NbO1.82N0.45/Si interface
functional: ML-r2SCAN with hybrid band edges
remark: a learned potential made the glass; this method failed a lab check
conduction-edge offset (Nb1O1.82N0.45 relative to Si): -0.08 eV